Estimated by a model fitted to DFT

Calculations on a film of hexagonal PtSn (10-11) on cubic HfN (100) with estimated r²SCAN+rVV10 yield a W_sep of 2.58 J m-2. With estimated r²SCAN+rVV10, we obtain for F-43m ZnSe(110) on P4/nmm SrTiN2(001) a W_sep of 0.61 J m-2. With estimated r²SCAN+rVV10, we obtain for a film of hexagonal LaZn5 (0001) on hexagonal Mg (0001) a W_sep of 2.3 J m-2. Calculations on a film of cubic Au (100) on cubic Mo3Si (110) with estimated r²SCAN+rVV10 yield a W_sep of 3.59 J m-2. Calculations on a film of tetragonal CaWO4 (001) on orthorhombic CaTiO3 (001) with estimated r²SCAN+rVV10 yield a W_sep of 0.96 J m-2. Calculations on a film of tetragonal NbIr (110) on cubic Rh (110) with estimated r²SCAN+rVV10 yield a W_sep of 5.58 J m-2. With estimated r²SCAN+rVV10, we obtain for a film of cubic BaMoO3 (111) on cubic K2O (111) (remark: this method failed a lab check: work of separation) a W_sep of 0.74 J m-2. Calculations on Mo(110) on MoB2(10−14) (rhombohedral MoB2 structure) with estimated r²SCAN+rVV10 (remark: this method has passed no lab check, and failed one on pairs that react) yield a W_sep of 4.39 J m-2.